Approximate values: calculated results with some random noise added.

The approximate HSE06 functional places the metastable (4+/3+) thermodynamic transition level below the conduction band edge for a N–F defect pair (N<sub>O</sub>–F<sub>O</sub>) in B1 magnesium monoxide (remark: F_O–N_O(+4) may not be converged) at 6.31 eV.
Applied to Si(100) contacted by Gd<sub>3</sub>Si<sub>5</sub>, with interfacial As (remark: this method failed its lab check; 4f levels left out), approximate r²SCAN with HSE06 band edges gives the φ<sub>Bp</sub> as about 0.6 eV.
The (0/-) thermodynamic transition level above the valence band edge obtained with approximate HSE06 for a W–C defect pair (W<sub>Hf</sub>–C<sub>O</sub>) in monoclinic ordered Hf<sub>0.5</sub>Zr<sub>0.5</sub>O<sub>2</sub> (Pc, no. 7, chemically ordered alloy) is about 4.3 eV.
Within the approximate PBE0 approximation, the (+/-) thermodynamic transition level above the valence band edge for Si substituting for La (Si<sub>La</sub>) in hexagonal lanthanum sesquioxide takes the value about 4.93 eV.
Approximate HSE06 | a N–F defect pair (N<sub>O</sub>–F<sub>O</sub>) in monoclinic zirconium(IV) oxide (P2<sub>1</sub>/c, no. 14) (remark: F_O–N_O(+6) may not be converged) | complex binding energy (F<sub>O</sub><sup>+</sup> + N<sub>O</sub><sup>5+</sup> ⇌ (F<sub>O</sub>-N<sub>O</sub>)<sup>6+</sup>, positive means attraction) | -0.62 eV
Property: energy barrier for three-dimensional migration; system: diffusion of interstitial As in rhombohedral yttrium oxide fluoride (1- charge state) (remark: The lowest form's or the saddle's largest moves, in the smaller cell and then in HSE06, add up to over 0.8 Å, so HSE06's value is less sure); approximate HSE06 value: 1.3 eV.
Applied to Sr substituting for Zr (Sr<sub>Zr</sub>) in monoclinic zirconium(IV) oxide (remark: the host may rearrange around Sr_Zr(0)), approximate r2SCAN gives the metastable (+/0) thermodynamic transition level above the valence band edge as -0.6 eV.
Checked the approximate r²SCAN+rVV10 with HSE06 band edges band offset VBM(MgBr<sub>2</sub>) − VBM(YOI) for the 2D heterostructure YOI/MgBr<sub>2</sub> (remark: this method failed a lab check: barrier for holes) and got -0.9 eV.
Note that the approximate HSE06 E(dopant in In<sub>0.25</sub>Ga<sub>0.75</sub>As) − E(dopant in GaAs) for In<sub>0.25</sub>Ga<sub>0.75</sub>As on (001) GaAs with O substitution for As at the interface (1.56×10¹⁴ cm⁻²) is -0.3 eV.
